Q: What does ML-r2SCAN+rVV10 give for monolayer GaS on VN(100)?
A: The unrelaxed separation energy per unit area is 0.49 J m-2.

Task: estimate the ML-r2SCAN+rVV10 result for SnS monolayer on a RhTe2 electrode.
Answer: unrelaxed separation energy per unit area 0.40 J m-2

Q: What does ML-r2SCAN+rVV10 give for MoSi2N4 monolayer on a Ru(10-10) electrode?
A: The unrelaxed separation energy per unit area is 0.62 J m-2.

Task: estimate the ML-r2SCAN+rVV10 result for monolayer BiOCl on Ti3C2Cl2.
Answer: unrelaxed separation energy per unit area 0.21 J m-2